Calculated results with some random noise added

crystal  space group  system  functional  remark  result
wurtzite GaN  P63mc  complex of O occupying one N site and the Ga vacancy at nearest-neighbour separation  approximate HSE06  -  binding energy (positive if they attract) (O_N(+1) + v_Ga(-2) → O_N–v_Ga(-1)) 2.1 eV
polar orthorhombic HfO2  Pca21  Si atom occupying a Hf site beside Mg substituting for Hf  approximate HSE06  the host may rearrange around Mg_Hf–Si_Hf(0); the host may rearrange around Mg_Hf(0)  fixed-charge binding energy (q = 0) 2.05 eV
HfSiO4  I41/amd  complex of B at a Si site and a missing O atom  approximate HSE06  -  ε(+2/+1) referenced to the valence band edge -0.55 eV
α-Al2O3  R-3c  C on Al's site next to a vacancy of O  approximate HSE06  C_Al–v_O(-4) can rearrange into a lower defect; C_Al–v_O(-4) may not be converged; C_Al–v_O can rearrange into a lower defect; the host may rearrange around C_Al–v_O(-4); the host may rearrange around C_Al(-3)  pair binding energy for a Fermi level at the conduction band's bottom 2.18 eV
cubic BN  -  Y_B with a neighbouring V_B [-3]  approximate r2SCAN  -  migration barrier (in all three dimensions) 5.25 eV
silicon  -  first-neighbour pair formed by a single B atom replacing Si and one In atom in place of a host Si atom  approximate HSE06  -  binding energy for B_Si(-1) + In_Si(-1) → B_Si–In_Si(-2) -0.36 eV
monoclinic ZrO2  -  substitutional barium on the zirconium sublattice  approximate HSE06  the host may rearrange around Ba_Zr(+1); a lower state of Ba_Zr(+1) may be missing; the host may rearrange around Ba_Zr(0)  +1/0 level relative to the VBM 0.17 eV
rhombohedral LaAlO3  -  substitutional Si on the Al site next to a single H interstitial  approximate HSE06  Si_Al–H_i(+2) is lower with its parts further apart  E(+2/0) − E_VBM 3.94 eV
ZnS  -  mobile interstitial Co with charge +1, zinc-blende, unpaired electrons: 2  approximate HSE06  -  migration barrier (in all three dimensions) 0.88 eV
4H-SiC  P63mc  nearest-neighbor pair of interstitial C and P on the C site  approximate HSE06  P_C–C_i(+3) has rearranged away from the named sites  charge transition level (+3/+2) below the conduction band minimum 2.42 eV
Hf0.5Zr0.5O2 in hafnia's polar orthorhombic form, with Hf and Zr in alternate (001) planes  -  Al on Hf's site next to Ta on Hf's site  approximate HSE06  -  binding energy of the pair in charge state +1 0.25 eV
bulk 2H-WSe2  -  Re on W's site  approximate HSE06  the donor level of Re_W is probably too deep  ε(+1/0) above the valence band maximum 1.29 eV